Machine-learning estimates for materials that may not exist (not calculations)

ML-r2SCAN meta-GGA predicts that LaSiAgSnPd2S8 in Imma has an average electron effective mass of 0.53 mₑ.
ML-r2SCAN+rVV10 predicts that KBaBiO4 in Fdd2 has an average electron effective mass of 0.62 mₑ.
ML-r2SCAN+rVV10 predicts that Fr2NbBr5Cl in I4mm has an average electron effective mass of 2.43 mₑ.
ML-r2SCAN+rVV10 predicts that Ga3AlSe6 in C2/m has an average electron effective mass of 0.28 mₑ.
ML-r2SCAN+rVV10 gives Ba3BeGeP4 in P21/c an average electron effective mass of 0.77 mₑ.
ML-r2SCAN meta-GGA predicts that RaNiH4 in Cmc21 has an average electron effective mass of 0.80 mₑ.
ML-r2SCAN+U predicts that Y3MnO7 in P-1 has an average electron effective mass of 5.0 mₑ.
ML-r2SCAN+rVV10 gives TeS2O8 in C2/m an average electron effective mass of 0.98 mₑ.
ML-r2SCAN meta-GGA gives SrCrO4 in Pnma an average electron effective mass of 5.8 mₑ.
ML-r2SCAN meta-GGA predicts that AcCeLu4Tl2S10 in P21 has an average electron effective mass of 3.2 mₑ.
ML-r2SCAN+rVV10 gives NaHg2InS4 in I222 an average electron effective mass of 0.31 mₑ.
ML-r2SCAN+rVV10 predicts that BaPb2Se3 in Immm has an average electron effective mass of 0.268 mₑ.
ML-r2SCAN meta-GGA gives Ca2GaRuO6 in P21/c an average electron effective mass of 2.27 mₑ.
ML-r2SCAN+rVV10 gives C22H26Sb4 in P-1 an average electron effective mass of 1.36 mₑ.
ML-r2SCAN+U gives NaMg2(SeO4)2(OH)·H2O in Cm an average electron effective mass of 0.53 mₑ.
ML-r2SCAN+rVV10 gives ammoniated mercury (Hg(NH2)Cl) in I41/a an average electron effective mass of 0.44 mₑ.
ML-r2SCAN meta-GGA predicts that BaCa2WN4 in Pbca has an average electron effective mass of 1.71 mₑ.
ML-r2SCAN+U+rVV10 gives UCrInBrCl8 in R-3 an average electron effective mass of 8.2 mₑ.
ML-r2SCAN, without spin-orbit coupling, over all directions predicts that BaCu6Ge2S8 in Pbcm has an average electron effective mass of 0.31 mₑ.
ML-r2SCAN meta-GGA gives ZnPtMoO6 in P-31c an average electron effective mass of 1.36 mₑ.
ML-r2SCAN meta-GGA gives LiCaSb in Pnma an average electron effective mass of 0.51 mₑ.
ML-r2SCAN, without spin-orbit coupling, over all directions predicts that BaY4Ti3O13 in P63 has an average electron effective mass of 6.4 mₑ.
ML-r2SCAN+rVV10 predicts that CuPb3I8 in Cm has an average electron effective mass of 3.5 mₑ.
ML-r2SCAN meta-GGA predicts that TiWFe4Al2 in P4/mmm has an average electron effective mass of 0.87 mₑ.